Compound & Space group & System & Functional & Remark & Result \\
\hline
AlCuTe$_2$ & #122 & substitutional Ce on the Cu site & ML-r²SCAN+rVV10 with HSE06 band edges & further charges may be stable & ε(0/-1) − E$_v$ 1.8 eV \\
Ba$_7$CrO$_{21}$OsSn$_{11}$ & #2 & - & ML-r²SCAN & - & estimated E$_{gap}$ 0.7 eV \\